Estimates for ideal, clean interfaces

[ML-predicted r2SCAN+rVV10] C40 TaGe2 (10-10)/hexagonal Co (10-10): W_sep = 3.4 J m-2
[ML-predicted r2SCAN+rVV10] Pm-3m LuPd(111) on P21 AsS2(100) (remark: this method failed a lab check: work of separation): W_sep = 3.8 J m-2
[ML-predicted r2SCAN+rVV10] hexagonal NbAu2 (11-20)/hexagonal CaP (10-10) (remark: this method failed a lab check: work of separation): W_sep = 2.3 J m-2
[ML-predicted r2SCAN+rVV10] antiperovskite Ti3InN (111)/hexagonal Hf (0001): W_sep = 4.1 J m-2
[ML-predicted r2SCAN+rVV10] trigonal MgO2H2 (0001)/trigonal SnS2 (0001): W_sep = 0.3 J m-2
[ML-predicted r2SCAN+rVV10] tetragonal MnIr (110)/cubic ScPt (111): W_sep = 3.7 J m-2
[ML-predicted r2SCAN+rVV10] I4/mmm In(001) on P-31c Ti3O(10-10): W_sep = 2.5 J m-2
[ML-predicted r2SCAN+rVV10] hexagonal Zr5Al3C (0001)/rhombohedral SnSb2Te4 (0001) (remark: this method failed a lab check: work of separation): W_sep = 2.1 J m-2
[ML-predicted r2SCAN+rVV10] orthorhombic CaAg (010)/orthorhombic AgCu2PS4 (010) (remark: this method failed a lab check: work of separation): W_sep = 1.7 J m-2
[ML-predicted r2SCAN+rVV10] CrB-type NiB (111)/cubic TbHg (110): W_sep = 2.8 J m-2
[ML-predicted r2SCAN+rVV10] orthorhombic PtGe (001)/orthorhombic BaSiO3 (001) (remark: this method failed a lab check: work of separation): W_sep = 1 J m-2
[ML-predicted r2SCAN+rVV10] β-W (100)/hexagonal Tm (0001): W_sep = 4 J m-2